At the ML-r2SCAN+rVV10 level, Tl4Nb2S11 [P-1] shows an effective mass of holes of 2.27 mₑ.